# Predictions of a model fitted to DFT

Ca2TaV4Ge3 in Pmmm | ML-r2SCAN | lowest bulk plasmon energy: 16.7 eV
Si₄Al in P-4m2, tetragonal | ML-r2SCAN | lowest bulk plasmon energy: 16.2 eV
Ga₃Pt₂Sr₂ in C2/m, monoclinic | ML-r2SCAN | lowest bulk plasmon energy: 12.5 eV
PuRh3B2 in P6/mmm | ML-r2SCAN | lowest bulk plasmon energy: 13.8 eV
Sc3AlZn2 in P4/mmm | ML-r2SCAN | lowest bulk plasmon energy: 13.7 eV
Y₄Al₁₅SiSnN₁₄ in P3m1, trigonal | ML-r2SCAN | lowest bulk plasmon energy: 10.5 eV
AuBi₁₂Sn₃Ni₄₅Ca₃ in C2/m, monoclinic | ML-r2SCAN | lowest bulk plasmon energy: 14.6 eV
Sn₆Al₆La in Immm, orthorhombic | ML-r2SCAN | lowest bulk plasmon energy: 14.0 eV
Nb₂Eu₃S₇ in I4/mmm, tetragonal | ML-r²SCAN+rVV10 | lowest bulk plasmon energy: 17.3 eV
Ca₄PtPd in P4/mmm, tetragonal | ML-r²SCAN+rVV10 | lowest bulk plasmon energy: 6.8 eV
VGe₂P₂Rh₅Au₂ in P-62m, hexagonal | ML-r2SCAN | lowest bulk plasmon energy: 19.3 eV
Mo₂Sc₄ZrN₈ in P-4, tetragonal | ML-r2SCAN | lowest bulk plasmon energy: 10.7 eV
CuRhGe in P4/nmm, tetragonal | ML-r2SCAN | lowest bulk plasmon energy: 18.0 eV
Cu₆Be₂₇Ti₂Sc in R-3m, rhombohedral | ML-r2SCAN | lowest bulk plasmon energy: 18.6 eV
Zr4AlC3 in Cmmm | ML-r2SCAN | lowest bulk plasmon energy: 17.4 eV
RhSrSi₅ in P4/mmm, tetragonal | ML-r2SCAN | lowest bulk plasmon energy: 16.8 eV
Co₃NbTi₄ in Pmmm, orthorhombic | ML-r2SCAN | lowest bulk plasmon energy: 15.6 eV
Hf6Ru5Cu in Immm | ML-r2SCAN | lowest bulk plasmon energy: 13.6 eV
AlPtPd in Pnma, orthorhombic | ML-r2SCAN | lowest bulk plasmon energy: 18.7 eV
Y3Ti3MnZnIr8 in Imm2 | ML-r2SCAN | lowest bulk plasmon energy: 13.4 eV
Fe₄MoTi₅ in P4/mmm, tetragonal | ML-r2SCAN | lowest bulk plasmon energy: 11.0 eV
ZnCrSnS4 in Imma | ML-r2SCAN | lowest bulk plasmon energy: 3.2 eV
RhCoZr₂Ge₂ in P-4m2, tetragonal | ML-r2SCAN | lowest bulk plasmon energy: 18.0 eV
TiAs₂Pt in R3, rhombohedral | ML-r2SCAN | lowest bulk plasmon energy: 18.8 eV